Surrogate-model predictions

With surrogate HSE06, we obtain for the titanium-silicon pair (TiGa–SiAs) in GaAs a complex binding energy (energy released on pairing) for neutral defects of 1.18 eV.
With ML-estimated r²SCAN, we obtain for migration of the rhenium interstitial in TiO2 in P4_2/mnm (rutile, q = +2) a migration barrier of 2.13 eV.
With ML-HSE06, we obtain for interstitial Cl next to interstitial Cr in diamond cubic Si in Fd-3m a complex binding energy (energy released on pairing) for neutral defects of 1.07 eV.
With surrogate HSE06, we obtain for the chromium-boron pair (Cr_i–B_Si) in sinoite (Si2N2O) a complex binding energy (energy released on pairing) for B_Si⁻¹ + Cr_i⁰ ⇌ (B_Si–Cr_i)⁻¹ of 0.51 eV.
Calculations on the yttrium-tantalum pair (YAl–TaAl) in AlN with surrogate HSE06 (remark: shallow levels aren't counted) yield an E(-1/-2) - E_VBM of 5.47 eV.
Calculations on the manganese-nitrogen pair (Mn_i–N_C) in β-SiC with ML-HSE06 yield a complex binding energy (energy released on pairing) for neutral defects of 0.46 eV.
Calculations on the fluorine-arsenic pair (F_i–As_In) in bixbyite In2O3 in Ia-3 with ML-estimated HSE06 yield a complex binding energy (energy released on pairing) for neutral defects of 2.01 eV.
With surrogate HSE06, we obtain for the manganese-aluminum pair (MnIn–AlIn) in ZnGaInO4 in P2/m (atomically ordered alloy) a complex binding energy (energy released on pairing) for Al_In⁰ + Mn_In⁰ ⇌ (Al_In–Mn_In)⁰ of 0.01 eV.